Surrogate-model predictions

* β′-TaRu(101) deposited on cubic KCl(100): estimated r2SCAN+rVV10 (remark: this method failed a lab check: work of separation) work of separation 0.72 J m⁻²
* P-6m2 WN(0001) on F-43m AlSb(110): estimated r2SCAN+rVV10 (remark: this method failed a lab check: work of separation) work of separation 2.82 J m⁻²
* cubic SrHg(110) deposited on hexagonal VB₂(10-11): estimated r2SCAN+rVV10 work of separation 2.05 J m⁻²
* fcc Au(111) deposited on cubic Bi₂Sn₂O₇(110): estimated r2SCAN+rVV10 (remark: this method failed a lab check: work of separation) work of separation 0.59 J m⁻²
* tetragonal TaO₂(101) deposited on orthorhombic CaAg(001): estimated r2SCAN+rVV10 work of separation 1.44 J m⁻²
* cubic LaH₂(111) deposited on tetragonal Ba₂Nb₅O₉(001): estimated r2SCAN+rVV10 work of separation 1.36 J m⁻²
* rhombohedral B₆As(0001) deposited on columbite CaNb₂O₆(010): estimated r2SCAN+rVV10 work of separation 2.57 J m⁻²
* orthorhombic YSi(010) deposited on tetragonal Ti₂N(110): estimated r2SCAN+rVV10 work of separation 2.04 J m⁻²
* cubic YPd₃(110) deposited on cubic LaCd(110): estimated r2SCAN+rVV10 work of separation 3.64 J m⁻²
* hexagonal Ta₃AlC₂(0001) deposited on orthorhombic CaTiO₃(100): estimated r2SCAN+rVV10 (remark: this method failed a lab check: work of separation) work of separation 2.58 J m⁻²
* orthorhombic Ru₅Si₃(110) deposited on monoclinic ZrTe₃(10-1): estimated r2SCAN+rVV10 work of separation 2.39 J m⁻²
* tetragonal Nb₄O₅(201) deposited on rhombohedral Bi(0001): estimated r2SCAN+rVV10 work of separation 0.72 J m⁻²
* HfO₂(110) (polar orthorhombic hafnia type)/Pt(001) interface: estimated r2SCAN+rVV10 (remark: this method failed a lab check: a work of adhesion's change between two substrates) work of separation 1.79 J m⁻²
* tetragonal Sn(110) deposited on tetragonal PdHg(110): estimated r2SCAN+rVV10 work of separation 1.68 J m⁻²
* hexagonal MoS₂(0001) deposited on rhombohedral Sb₂Te₃(0001): estimated r2SCAN+rVV10 work of separation 0.27 J m⁻²
* Im-3m Nb(110) on Pm-3n V3Si(111): estimated r2SCAN+rVV10 work of separation 4.21 J m⁻²